Surrogate-model predictions for materials that may not exist (not simulated directly)

[ML-r2SCAN+rVV10] Ga3Y3La3KSe14 (10-11) (P3): surface energy per unit area = 0.65 J m⁻²